These calculated values have been blurred a little, so none is exact

Formula, Space group, System, Method, Remark, Result
alpha-Al2O3, #167, Zn–Zr defect pair (Zn_{Al}–Zr_{Al}), approximate HSE06, -, pairing energy (> 0 is attractive) for Zn_{Al}× + Zr_{Al}• -> (Zn_{Al}–Zr_{Al})• 0.19 eV
wurtzite ZnO, P63mc, Ag on Zn's site next to S on O's site, approximate HSE06, -, pairing energy (> 0 is attractive) for Ag_{Zn}′ + S_{O}× -> (Ag_{Zn}–S_{O})′ -0.09 eV
Si, #227, "Be_{i} migration, diamond-cubic, charge state +2", approximate r2SCAN, "The lowest form's or the saddle's largest moves, in the smaller cell and then in HSE06, add up to over 0.8 Å, so HSE06's value is less sure", barrier to long-range migration in three dimensions 0.37 eV
ordered Hf0.5Zr0.5O2, #7, "C–C defect pair (C_{O}–C_{O}), chemically ordered alloy", approximate HSE06, a level of C_O–C_O may be missing, pairing energy (> 0 is attractive) for C_{O}′′ + C_{O}× -> (C_{O}–C_{O})′′ 2.66 eV
BeO, P63mc, "Pd migration by the interstitial mechanism, wurtzite, charge +2", approximate r2SCAN, -, barrier to long-range migration in three dimensions 1.19 eV
GaN, #186, "Ca_{i} migration, wurtzite, charge state +2", approximate r2SCAN, -, migration energy in the (0 0 1) plane 1.51 eV
zincblende Si0.5Ge0.5, -, "As–vacancy defect pair (As_{Si}–V_{Ge}), chemically ordered alloy", approximate HSE06, As_Si–v_Ge(-2) can rearrange into a lower defect; v_Ge(-3) can rearrange into a lower defect, pairing energy (> 0 is attractive) for EF at the CBM 1.72 eV
β-Si3N4, #176, B–Mg defect pair (B_{Si}–Mg_{Si}), approximate HSE06, -, charge-state transition level (-2/-3) under the CBM 3.19 eV